Estimates for ideal, clean interfaces

With ML-predicted r2SCAN+rVV10, we obtain for aluminum fluoride (101̄4)/silver metagermanate (001) a separation work of 1.55 J/m².
With ML-predicted r2SCAN+rVV10, we obtain for Fm-3m Pd(100) on I-42m Cu2CdGeTe4(001) (remark: this method failed a lab check: work of separation) a separation work of 2.32 J/m².
Calculations on R-3m RbNdSe2(10-14) on Fm-3m Li2Te(110) with ML-predicted r2SCAN+rVV10 yield a separation work of 0.46 J/m².
With ML-predicted r2SCAN+rVV10, we obtain for P-4m2 InGaAs2(112) [zincblende (110)] on Pnma LaScO3(100) a separation work of 1.32 J/m².
With ML-predicted r2SCAN+rVV10, we obtain for SrN₆(001)/chromium nitride (100) a separation work of 0.83 J/m².
With ML-predicted r2SCAN+rVV10, we obtain for magnesium germanide (110)/aluminum nitride (112̄0) a separation work of 1.38 J/m².
With ML-predicted r2SCAN+rVV10, we obtain for zirconium dihydride (101)/CaZn₂As₂(0001) (remark: this method failed a lab check: work of separation) a separation work of 1.28 J/m².
With ML-predicted r2SCAN+rVV10, we obtain for tantalum disulfide (0001)/SrAgP(101̄0) (remark: this method failed a lab check: work of separation) a separation work of 0.74 J/m².
Calculations on yttrium tetraboride (100)/PtTe(0001) with ML-predicted r2SCAN+rVV10 yield a separation work of 1.55 J/m².
Calculations on HfMo₂(110)/zinc aluminum selenide (100) with ML-predicted r2SCAN+rVV10 (remark: this method failed a lab check: work of separation) yield a separation work of 1.9 J/m².
Calculations on calcium(110)/RbLuSe₂(112̄0) with ML-predicted r2SCAN+rVV10 (remark: this method failed a lab check: work of separation) yield a separation work of 0.73 J/m².
Calculations on Pd₁₃Te₃(111)/TiW(111) [bcc (111)] with ML-predicted r2SCAN+rVV10 yield a separation work of 5.65 J/m².
With ML-predicted r2SCAN+rVV10, we obtain for Ni₃Sn₄(100)/strontium molybdate (001) (remark: this method failed a lab check: work of separation) a separation work of 0.82 J/m².
With ML-predicted r2SCAN+rVV10, we obtain for tantalum hemicarbide (0001)/Sr₃P₂O₈(0001) (remark: this method failed a lab check: work of separation) a separation work of 0.42 J/m².
With ML-predicted r2SCAN+rVV10, we obtain for P-3m1 PdTe2(0001) on F-43m GaAs(111)A (remark: this method failed a lab check: work of separation) a separation work of 0.66 J/m².
Calculations on LuPd(110)/yttrium diboride (101̄1) with ML-predicted r2SCAN+rVV10 yield a separation work of 2.8 J/m².
With ML-predicted r2SCAN+rVV10, we obtain for I4/mcm CuAl2(101) on Fm-3m Rh(111) a separation work of 4.46 J/m².
With ML-predicted r2SCAN+rVV10, we obtain for germanium(110)/copper(I) bromide (110) a separation work of 1 J/m².
With ML-predicted r2SCAN+rVV10, we obtain for titanium trialuminide (112)/germanium difluoride (100) (remark: this method failed a lab check: work of separation) a separation work of 1.29 J/m².
With ML-predicted r2SCAN+rVV10, we obtain for barium telluride (100)/silicon disulfide (110) a separation work of 0.22 J/m².
With ML-predicted r2SCAN+rVV10, we obtain for Ca(001) on TiSi2(001) (C49 structure) (remark: this method has passed no lab check, and failed one on pairs that react) an ideal work of separation (W_sep) of 1.71 J/m².
With ML-predicted r2SCAN+rVV10, we obtain for I4/mmm Ba3In2O6(001) on Pnma MoO3(100) a separation work of 0.36 J/m².
Calculations on potassium antimonide (0001)/indium vanadate (011) with ML-predicted r2SCAN+rVV10 yield a separation work of 0.92 J/m².
With ML-predicted r2SCAN+rVV10, we obtain for nickel(111) on top of lithium oxide (111) (antifluorite type) (remark: this method failed a lab check: a work of adhesion's change between two substrates) an ideal work of separation (W_sep) of 0.73 J/m².